{"formula": "In8Al4ScMg2", "sg": "Pm-3m", "xc": "ML-r2SCAN", "reflectance (633 nm) [%]": 82.0}
{"formula": "AgY15", "sg": "P-6m2", "xc": "ML-r2SCAN", "reflectance (633 nm) [%]": 53.5}